Machine-learning estimates (not first-principles results):

At the ML-r2SCAN+rVV10 level, TlZr4Te5 [P3m1] shows an absorption of a small sphere in water (400 to 700 nm) of 15.4 μm²/μm³.
At the ML-r²SCAN level, Co7Zr4Si6 [Im-3m] shows an absorption of a small sphere in water (400 to 700 nm) of 11.0 μm²/μm³.
At the ML-r2SCAN+rVV10 level, Ca2SrAg3P4 [P-4m2] shows an absorption of a small sphere in water (400 to 700 nm) of 12.3 μm²/μm³.
At the ML-r²SCAN level, ZnAgZrPd [F-43m] shows an absorption of a small sphere in water (400 to 700 nm) of 19.2 μm²/μm³.